Machine-learning estimates, not calculations

monoclinic Ga2O3, Se_O-Fe_i complex
functional: ML-estimated HSE06
remark: shallow levels aren't counted
thermodynamic +2/+1 level above the valence band: 2.16 eV

α-Al2O3 (space group R-3c), arsenic atom occupying an aluminum site next to scandium at an aluminum site
functional: ML-predicted HSE06
remark: shallow levels aren't counted
energy of the 0/-2 transition below the conduction band bottom: 2.22 eV

α-quartz GeO2 (space group P3121), Zr_Ge-Ni_i pair
functional: ML-estimated HSE06
binding energy (positive if they attract) (Zr_Ge(0) + Ni_i(+2) → Zr_Ge–Ni_i(+2)): 0.31 eV

monoclinic HfO2 (space group P21/c), N on O's site next to Sc on Hf's site
functional: estimated HSE06
remark: shallow levels aren't counted
transition level above valence band (+5/+4): 0.36 eV

bixbyite In2O3, Ge_int in charge state +2
functional: surrogate HSE06
migration energy: 1.23 eV

wurtzite ZnO, In_Zn substitutional defect immediately neighbouring Cl at a site normally held by O
functional: estimated HSE06
Fermi-level-dependent binding energy at mid-gap: -0.79 eV

diamond (C), La at a site normally held by C and one Al atom in place of a host C atom side by side
functional: estimated HSE06
remark: shallow levels aren't counted
+1/0 thermodynamic level (from VBM): 1.39 eV

zinc-blende CdTe, complex of substitutional titanium on the cadmium sublattice and interstitial lithium
functional: estimated HSE06
binding energy (positive if they attract) (Ti_Cd(+2) + Li_i(+1) → Ti_Cd–Li_i(+3)): -0.65 eV